Machine-learning estimates, not calculations

According to surrogate r2SCAN+rVV10, YGe(001) on top of SiC(100) (F-43m) (remark: this method failed a lab check: work of separation) has a work of separation of 3.56 J m⁻².
At the surrogate r2SCAN+rVV10 level, In₂O₃(11−20) (corundum type) covered by NiAl(110) (remark: this method failed a lab check: a work of adhesion's change between two substrates) shows a work of separation of 1.91 J m⁻².
At the surrogate r2SCAN+rVV10 level, Pt₂Ge₃(100) on top of NdMg₂(111) shows a work of separation of 3.12 J m⁻².
At the surrogate r2SCAN+rVV10 level, hexagonal GaN(0001)A on top of CsICl₂(01-12) shows a work of separation of 1.01 J m⁻².
According to surrogate r2SCAN+rVV10, P4/nmm LaCuOSe(101) on Pnma BiCuS2(001) has a work of separation of 0.7 J m⁻².
According to surrogate r2SCAN+rVV10, P42/mnm TaO2(110) on P63/mmc LaSeF(0001) (remark: this method failed a lab check: work of separation) has a work of separation of 1.55 J m⁻².
According to surrogate r2SCAN+rVV10, Y₂C(0001) on top of Ni₃P(110) has a work of separation of 3.17 J m⁻².
At the surrogate r2SCAN+rVV10 level, KTbS₂(0001) on top of Mg₃Sb₂(0001) shows a work of separation of 0.57 J m⁻².
According to surrogate r2SCAN+rVV10, RbLaSe₂(0001) on top of GeSe(100) has a work of separation of 0.24 J m⁻².
According to surrogate r2SCAN+rVV10, TiSi(001) on top of Er(0001) has a work of separation of 3.16 J m⁻².
According to surrogate r2SCAN+rVV10, HfSiS(001) on top of Cr(110) has a work of separation of 1.92 J m⁻².
At the surrogate r2SCAN+rVV10 level, YH₂(110) on top of rhombohedral Al₂O₃(01-12) (remark: this method failed a lab check: work of separation) shows a work of separation of 1.35 J m⁻².
According to surrogate r2SCAN+rVV10, SrGa₄(103) on top of Y₄C₅(110) has a work of separation of 1.47 J m⁻².
At the surrogate r2SCAN+rVV10 level, Y-ended aluminium diboride-structured YB₂(11−21) covered by Sb(0001) (remark: this method has passed no lab check, and failed one on pairs that react) shows a work of separation of 1.37 J m⁻².
According to surrogate r2SCAN+rVV10, V₂MoO₈(010) on top of GaAs(110) has a work of separation of 0.96 J m⁻².
At the surrogate r2SCAN+rVV10 level, Pnma Ru4Si3(010) on R-3 ZnSnF6(01-12) (remark: this method failed a lab check: work of separation) shows a work of separation of 0.62 J m⁻².
At the surrogate r2SCAN+rVV10 level, Ga₂AsP(100) [zincblende (110)] on top of tetragonal BaTiO₃(100) shows a work of separation of 0.71 J m⁻².
At the surrogate r2SCAN+rVV10 level, SiO₂(100) (I-42d) on top of SrCl₂(110) shows a work of separation of 1.66 J m⁻².
According to surrogate r2SCAN+rVV10, F-43m ScNiBi(100) on Pnma LaAsTe(101) has a work of separation of 1.22 J m⁻².
According to surrogate r2SCAN+rVV10, P4/mbm Ta3B2(110) on P4/nbm BaAl2Te4(100) (remark: this method failed a lab check: work of separation) has a work of separation of 1.91 J m⁻².
At the surrogate r2SCAN+rVV10 level, R-3m Bi(01-12) on Pbcn MgNb2O6(010) (remark: this method failed a lab check: work of separation) shows a work of separation of 0.44 J m⁻².
At the surrogate r2SCAN+rVV10 level, Sn(100) on top of Zr₅Te₆(10-11) shows a work of separation of 0.76 J m⁻².
At the surrogate r2SCAN+rVV10 level, P-6m2 NbN(10-12) on Pa-3 RuS2(100) (remark: this method failed a lab check: work of separation) shows a work of separation of 3.2 J m⁻².
According to surrogate r2SCAN+rVV10, MgO₂H₂(0001) on top of rhombohedral MoS₂(0001) has a work of separation of 0.31 J m⁻².